Estimates from a network trained on simulations for known or invented materials (not calculations)

| Compound | Space group | Case | Theory | Direction-averaged surface stress (tensile positive) [N/m] |
|---|---|---|---|---|
| (100) AsInO4 surface | I41md, #109 | - | ML-r2SCAN+U | 1.1 |
| InAlO3 | Pnma | (001) surface | ML-r2SCAN meta-GGA | 3.3 |
| ScAs (scandium arsenide) | Fm-3m, #225 | (100) surface | ML-r2SCAN+rVV10 | 1.6 |
| (001) RhReP surface | P4/nmm, #129 | - | ML-r2SCAN meta-GGA | 3.6 |
| (10-1) SnCuSeS3 surface | P21/m, #11 | - | ML-r2SCAN meta-GGA | 0.2 |
| (10-11) Cr3Se4 surface | P-3m1, #164 | - | ML-r2SCAN+rVV10 | 0.7 |
| Ru2CrZn | Fm-3m | (100) surface | ML-r2SCAN meta-GGA | 2.2 |
| AuAl2 | Fm-3m | (111) surface | ML-r2SCAN meta-GGA | 0.0 |
| (10-2) Tl5Nd2F21 surface | P2/c, #13 | - | ML-r2SCAN meta-GGA | 0.8 |
| SrCo2P4 | I4/mmm | (110) surface | ML-r2SCAN+rVV10 | 0.6 |
| Pd3Al | Pm-3m | (111) surface | ML-r2SCAN meta-GGA | 1.7 |
| In4BiAs3 | I-42m | (102) surface | ML-r2SCAN+rVV10 | 0.6 |
| (100) IrPb2O4 surface | I4/mmm, #139 | - | ML-r2SCAN+U | 0.6 |
| TiGa | P4/mmm | (101) surface | ML-r2SCAN meta-GGA | 2.1 |
| (100) PdSe4 surface | P21/c, #14 | - | ML-r2SCAN+rVV10 | 0.4 |
| RhZn2 | Immm | (100) surface | ML-r2SCAN meta-GGA | 2.4 |